Machine-learning estimates, not calculations

Calculations on a Nb(100) [Im-3m]/ScAlO3(100) [Pnma] stack with ML-estimated r²SCAN+rVV10 (remark: this method failed a lab check: work of separation) yield a work of separation of 2.13 J/m².
Calculations on a Pt5Se4(001) [P21/c]/MnGa(001) [P4/mmm] stack with ML-estimated r²SCAN+rVV10 yield a work of separation of 2.56 J/m².
Calculations on a Ta2Si(211) [I4/mcm]/Nd2O3(0001) [P-3m1] stack with ML-estimated r²SCAN+rVV10 (remark: this method failed a lab check: work of separation) yield a work of separation of 1.81 J/m².
With ML-estimated r²SCAN+rVV10, we obtain for a Lu(10-10) [P63/mmc]/SrRuO3(010) [Pnma] stack a work of separation of 5.59 J/m².
With ML-estimated r²SCAN+rVV10, we obtain for Fd-3m HfMo2(111) on P63/mmc Dy(0001) a work of separation of 3.69 J/m².
With ML-estimated r²SCAN+rVV10, we obtain for P-6m2 TaN(10-11) on R-3m RbLaO2(10-14) (remark: this method failed a lab check: work of separation) a work of separation of 1.96 J/m².
With ML-estimated r²SCAN+rVV10, we obtain for the Si3N4(10−10) (β-silicon nitride type)–Ga(010) interface (remark: this method failed its lab check) a work of separation of 1.78 J/m².
With ML-estimated r²SCAN+rVV10, we obtain for Pnma TiB(001) on P4/nmm BaHCl(001) (remark: this method failed a lab check: work of separation) a work of separation of 0.89 J/m².
Calculations on Fd-3m LiZn(110) on Fm-3m Pt(100) with ML-estimated r²SCAN+rVV10 yield a work of separation of 4.3 J/m².
Calculations on an YSi(111) [Cmcm]/CdO(100) [Fm-3m] stack with ML-estimated r²SCAN+rVV10 (remark: this method failed a lab check: work of separation) yield a work of separation of 1.85 J/m².
Calculations on the TaN(10−10) (tungsten carbide type)–Cu(001) interface with ML-estimated r²SCAN+rVV10 (remark: this method has passed no lab check, and failed one on pairs that react) yield a work of separation of 2.13 J/m².
With ML-estimated r²SCAN+rVV10, we obtain for a MgCu2(111) [Fd-3m]/Y5Ge3(0001) [P63/mcm] stack a work of separation of 2.74 J/m².